Properties predicted by machine learning for materials that may not exist (not calculations)

Calculations on crystalline Au₃Ta deposited on a-ZrO₂, interfacial oxygen 2 nm⁻² with ML-DFT-r2SCAN (remark: a learned potential made the glass) yield an unrelaxed W_sep of 2.91 J/m².
With ML-r2SCAN+rVV10, we obtain for Cu2MgSiTe4 in I-4 an electron effective mass m* of 0.44 m_0.
With ML-DFT-r2SCAN, we obtain for a (123)-oriented surface of orthorhombic ordered ScTe₀.₂Se₀.₈ in Immm, no. 71 a γ_surf of 0.44 J/m².
Calculations on orthorhombic In₄Al₄S₉O₃ in P2₁2₁2₁, no. 19 with ML-r2SCAN+rVV10, quasi-harmonic to first order yield a r²SCAN orientation-averaged coefficient of linear thermal expansion at 300 K of 5.9 ×10⁻⁶ K⁻¹.
Calculations on Fe migration by the vacancy mechanism in Fe in Fm-3m (path: the easiest) with ML-r2SCAN on a learned potential's paths yield a migration barrier of 0.66 eV.
Calculations on BaCa12In2Ga10Ag2 in Im-3m with ML-DFT-r2SCAN yield a ΔE_f of -0.44 eV/atom.
Calculations on amorphous Nb–As–Te (40 at.% Nb, 23 at.% As and 37 at.% Te) with ML-r2SCAN+rVV10 (remark: a learned potential made the glass) yield a dens. of 6.21 g/cm^3.
With ML-DFT-r2SCAN, we obtain for tetragonal In₃ZnZr₂ in I4₁md, no. 109 a ΔE_f of -0.36 eV/atom.